Output of a DFT surrogate for possibly hypothetical materials:

Te2S2 (P-62m)
functional: ML-r2SCAN+rVV10
zero point energy: 27.4 meV/atom

YAlN2 (Pmc21)
functional: ML-DFT-r2SCAN
zero point energy: 76 meV/atom